Surrogate-model predictions for real and hypothetical materials (not first-principles results)

At the ML-HSE06 with spin-orbit coupling where it matters, averaged at 300 K, over all directions level, Mg5ZnSb4 in P3m1 shows a ⟨mh*⟩ (HSE06) of 0.35 m₀.
At the ML-r2SCAN meta-GGA level, FePd2B3 in Cmcm, #63 shows a G-modulus of 90 GPa.
At the ML-RPBE level, the (112) surface plane of YNiSn3 in I4/mmm, #139 shows a CH3 adsorption energy (RPBE) of 0.76 eV.
According to ML-r2SCAN with HSE06 band edges, H-terminated diamond(111) covered by ZrIr3 (remark: this method failed a lab check) has a Schottky barrier height for electrons of 4.36 eV.
At the ML-DFT (PBEsol) level, FrDyVTe2O10 in P1, #1 (remark: 4f levels left out) shows a predicted band gap of 0.33 eV.
According to ML-r2SCAN+rVV10, Zr78H22 glass (mass density 1.731 g cm⁻³) (remark: a learned potential made the glass) has a modulus of elasticity in tension of 69 GPa.
According to ML-r2SCAN meta-GGA, SrNd4Ge3O13 in P6_3, #173 has a G-modulus of 53 GPa.
According to an ML model of an optimally tuned hybrid with spin-orbit coupling, Ge3Sb4Se9S3 in Pm, #6 has a predicted band gap of 1.89 eV.
At the ML-r2SCAN meta-GGA level, the (20-21) surface of AlIrZn in P63/mmc shows a work function of 4.53 eV.
At the ML-r2SCAN+U level, SmInFeMoPtO8 in P-1, #2 shows a G-modulus of 66 GPa.
According to ML-r2SCAN meta-GGA, the (001) surface plane of Sr3PtS2 in I4/mmm, #139 has a surface energy γ of 0.37 J m⁻².
At the ML-r2SCAN meta-GGA level, the (20-21) surface of CaNi3RhC in P6/mmm shows a work function of 3.82 eV.
At the ML-r2SCAN+rVV10 with HSE06 band edges level, R-3 CaPdF6(01-12) with a F-43m gallium nitride (100) overlayer shows a hole barrier from the film into the substrate of 2.41 eV.
According to ML-r2SCAN meta-GGA, TmGa2FePd22 in I4/mmm has an E_form of -0.31 eV/atom.
At the ML-r2SCAN meta-GGA level, MnNb16FeN4 in I2_12_12_1, #24 shows a G-modulus of 92 GPa.
According to ML-r2SCAN meta-GGA, LaGaAu4Al2 in R-3m, #166 has an E_form of -0.56 eV/atom.